{"compound": "Mg3Zr2Ti2", "space_group": "Cmmm", "system": "(010)-oriented surface", "method": "an ML model of the study of adsorption in HSE06 (starting from r2SCAN's structures)", "adsorption energy of F by HSE06 [eV]": -2.03}